Values estimated by a neural network for possibly hypothetical materials (not calculations):

With ML-r²SCAN+rVV10, we obtain for RuIn$_2$ (space group Fm-3m) a formation energy of 0.0 eV per atom.
With ML-DFT-r2SCAN, we obtain for LaZr$_2$Zn$_3$Ga$_9$ (space group I4mm) a formation energy of -0.4 eV per atom.